Values estimated by a neural network for materials that may not exist:

formula & symmetry & system & theory & remark & result \\
\hline
monoclinic Sr₂(BO₃)I & P2₁/c & - & ML-r2SCAN & - & high-frequency relative permittivity 3.13 \\
YbLaAs2O8 & I-4m2 & - & ML-r2SCAN & - & E_form -2.49 eV per atom \\
RuAl6 & Cmcm & Al and Ru on each other's sites, charge: 0 & ML-r2SCAN & - & swap energy ΔE_swap for two nearby atoms 1.64 eV \\
YAg contact to F-terminated diamond (100) & - & - & ML-r2SCAN with HSE06 band edges & this method failed a lab check & Ec − EF at the interface 0.35 eV \\
Ge/Al₀.₂₅Ga₀.₇₅As₀.₈₁₂₅Sb₀.₁₈₇₅, coherently strained to (001)-oriented GaAs & - & - & ML-HSE06 with spin–orbit coupling & this method failed a lab check & CBO (Al₀.₂₅Ga₀.₇₅As₀.₈₁₂₅Sb₀.₁₈₇₅ − Ge) 0.18 eV \\
NiSi₂ (110) contact to 1L HfSe₂ & - & - & ML-r2SCAN+rVV10 & - & unrelaxed work of adhesion 0.36 J/m2 \\
amorphous Al81Zr13Ti6 oxide & - & - & ML-r2SCAN+rVV10 & a learned potential made the glass & Young's modulus 155 GPa \\
cubic Sr₂NiWO₆ & Fm3̄m & - & ML-r2SCAN+U & - & estimated Eg 3.47 eV \\
orthorhombic FeAsO₄ & C222₁ & - & ML-r2SCAN & - & static k value 6.11 \\
In0.75Al0.25P/In0.875Al0.125As on ZnSe(001) & - & - & ML-HSE06 with spin–orbit coupling & this method failed a lab check & VBO (In₀.₇₅Al₀.₂₅P − In₀.₈₇₅Al₀.₁₂₅As) -0.75 eV \\
amorphous Ga–Si–Te–Se (11 at.% Ga, 17 at.% Si, 22 at.% Te and 50 at.% Se) & - & - & ML-r2SCAN+D3 & a learned potential made the glass & estimated gap without tail states 1.49 eV \\
Cs2Rb2BaY4S9 & Pm & - & ML-HSE06 & - & estimated Eg 2.95 eV \\